Properties predicted by machine learning for known or invented materials (not calculations):

SrLa2MnO6 (C2/c) / ML-r²SCAN+U / E_form -3.13 eV per atom
PdCu3 on AlSb(110) / ML-r²SCAN / interfacial energy 0.23 J/m^2
VIr–Si(001) interface, with interfacial H / ML-r²SCAN / interfacial energy 0.54 J/m^2
CuSc3S (Cmcm), Sc–Cu exchange defect, charge: 0 / ML-r²SCAN+rVV10 / total energy change on exchanging the positions of two nearby atoms 2.65 eV
Ge3N4 (I-43d) / ML-r²SCAN+rVV10 / E_form -0.10 eV per atom
K3CaP2WO11 (C2/m) / ML-r²SCAN / mh* 12.9 m₀
Sr2NiF6 (P42/mnm) / ML-r²SCAN+U / mh* 27.9 m₀
VSe2–BiOBr monolayer interface / ML-r²SCAN+rVV10 with HSE06 band edges (remark: this method failed a lab check) / n-type Schottky barrier 0.34 eV
WNb2Ta3 (100) surface (P21/m) / an ML model of the study of adsorption in HSE06 (starting from r²SCAN's structures) / hybrid-DFT (HSE06) adsorption energy for *N -2.67 eV
amorphous As4Zn5Se91 / ML-r²SCAN+rVV10 (remark: a learned potential made the glass) / density ρ 4.27 g/cm^3
Rb3AsF6 (R3) / ML-r²SCAN / me* 2.47 m₀
Sc4As3Se (Cmmm) / ML-GGA-PBEsol / compression modulus 93 GPa